Neural-network predictions for known or invented materials:

Task: estimate the ML-r2SCAN+U result for cubic nickel difluoride (space group Fm-3m) (remark: without LO-TO splitting).
Answer: top optical phonon 423 cm-1

Q: What does ML-r2SCAN meta-GGA give for tetragonal Zn2HfSe4 (space group I-42m) (remark: without LO-TO splitting)?
A: The top optical phonon is 249 cm-1.

Task: estimate the ML-r2SCAN meta-GGA result for the (11-20) face of hexagonal Lu8V7SbN16 (space group P-6m2).
Answer: work function 3.31 eV

Q: What does ML-HSE06 with spin–orbit coupling give for a GaAs/In0.875Al0.0625Ga0.0625As heterostructure, (001) orientation, at the in-plane lattice constant of GaSb (remark: this method failed a lab check)?
A: The hole barrier from the first layer into the second is 0.32 eV.

Q: What does ML-r2SCAN meta-GGA give for YHf2N3 (space group P-3m1)?
A: The energy of formation is -1.96 eV/atom.

Q: What does ML-r2SCAN meta-GGA give for tetragonal GeSiSe3 (space group I4mm)?
A: The estimated band gap is 0.54 eV.

Q: What does ML-r2SCAN meta-GGA give for KRbBiIO6 (space group P-31m)?
A: The mean electron mass is 0.51 m_e.

Q: What does ML-r2SCAN meta-GGA give for a RuTi/ZrO2 gate stack, interfacial oxygen 2 nm⁻² (remark: a learned potential made the glass; this method failed a lab check)?
A: The effective work function is 3.90 eV.